Formula & Method & Remark & Result \\
\hline
In0.625Al0.25Ga0.125As0.3125P0.6875/In0.0625Ga0.9375As0.8125P0.1875 on AlAs0.875Sb0.125(110) & ML-HSE06 with spin–orbit coupling & this method failed a lab check & barrier height for electrons going from In$_{0.625}$Al$_{0.25}$Ga$_{0.125}$As$_{0.3125}$P$_{0.6875}$ to In$_{0.0625}$Ga$_{0.9375}$As$_{0.8125}$P$_{0.1875}$ -0.24 eV \\
Si/InAs heterojunction, pseudomorphic on GaAs(001) & ML-HSE06 with spin–orbit coupling & this method failed a lab check & barrier height for electrons going from Si to InAs -0.04 eV \\
Ge/In$_{0.0625}$Al$_{0.9375}$As$_{0.125}$P$_{0.875}$ heterojunction, pseudomorphic on Si(001) & ML-HSE06 with spin–orbit coupling & this method failed a lab check & barrier height for electrons going from Ge to In$_{0.0625}$Al$_{0.9375}$As$_{0.125}$P$_{0.875}$ -0.39 eV \\
InSb/MgS on GaAs0.5P0.5(001) & ML-HSE06 with spin–orbit coupling & this method failed a lab check & barrier height for electrons going from InSb to MgS 0.98 eV \\